| Formula | Symmetry | Case | Functional | Remark | Result |
|---|---|---|---|---|---|
| SrSc2SiO6 | Pnma, no. 62 | - | ML-hybrid DFT (HSE06) | - | estimated bandgap energy 6.12 eV |
| Dy2Pd2Pb | P4/mbm | Pb and Pd on each other's sites, charge: 0 | ML-DFT (r2SCAN) | - | antisite pair formation energy (nearby sites) 1.37 eV |
| FeV2O4 (120) | Imma, no. 74 | - | ML-r²SCAN+U | - | ionization potential (IP) 3.97 eV |
| CoAl7O12 | R-3, no. 148 | one aluminum and one cobalt atom with their lattice sites swapped, charge: 0 | ML-DFT (r2SCAN) | - | antisite pair formation energy (nearby sites) 0.24 eV |
| Li4Y3SbSe8 | R-3m | Se on Sb's site | ML-r²SCAN with HSE06 band edges | further charges may be stable | ε(+1/0) − Ev 0.56 eV |
| Cd2ZnTe3 | Cc, no. 9 | substitutional Sm impurity at the Cd site, in the growth that favours it most | ML-r²SCAN+rVV10 with HSE06 band edges | further charges may be stable | E_form (EF at midgap) 1.30 eV |
| Ac(100) [Fm-3m]/BaAgP(11-20) [P63/mmc] interface | - | - | ML-r²SCAN+rVV10 with HSE06 band edges | this method failed a lab check | Ec − EF at the interface 0.28 eV |
| Ce2Ga7 | R-3m | - | ML-DFT (r2SCAN) | - | Drude plasma frequency 2.79 eV |
| Ca2Ir4SnAs3 | P-4m2, no. 115 | - | ML-DFT (r2SCAN) | - | estimated bandgap energy 0.00 eV |
| PdPo3 (411) | Im-3m, no. 229 | - | ML-r²SCAN+rVV10 | - | surface formation energy 0.50 J m-2 |
| Ta | P6/mmm, no. 191 | dilute-limit Cu incorporation | ML-DFT (r2SCAN) | - | enthalpy of solution from the pure element 0.53 eV |
| amorphous Al43Hf23Ti20Cu14 oxide | - | - | ML-r²SCAN+rVV10 | a learned potential made the glass | Young's modulus E 137 GPa |
| LiY2SbO6 | P-1 | - | ML-DFT (r2SCAN) | - | static dielectric constant κ 13.1 |
| Ga2S3 | Iba2, no. 45 | - | ML-DFT (r2SCAN) | - | B0 36.1 GPa |
| Ca3AlSb3 | Pnma | - | ML-hybrid DFT (HSE06) | - | estimated bandgap energy 0.72 eV |
| Sc5N3O3 | Cmcm, no. 63 | - | ML-DFT (r2SCAN) | - | modulus of rigidity (G) 112 GPa |
| Ga(NH3)3F3 | P21/c | - | ML-r²SCAN+rVV10 | - | electron effective mass m* 0.52 m0 |
| SrNb2As2 | I4/mmm, no. 139 | - | ML-DFT (r2SCAN) | - | estimated bandgap energy 0.00 eV |
| Sc6Zn3Ga | P21/m, no. 11 | - | ML-DFT (r2SCAN) | - | B0 75 GPa |
| L21 Co2HfGa | - | - | ML-DFT (r2SCAN) | - | E_f -0.45 eV atom⁻¹ |
| CuIn2Ge2N5 | Pna21, no. 33 | - | ML-DFT (r2SCAN) | - | modulus of rigidity (G) 70 GPa |
| BiPO4 (310) | Pbcn, no. 60 | - | ML-r²SCAN+rVV10 | - | ionization potential (IP) 7.42 eV |
| AcTeO4 | C2, no. 5 | at 300 K | ML-DFT (r2SCAN) | - | κL (isotopically pure) 2.34 W m-1 K-1 |
| InGa7As8 | F-43m, no. 216 | As-on-Ga antisite defect | ML-hybrid DFT (HSE06) | further charges may be stable | ε(+1/0) − Ev 0.74 eV |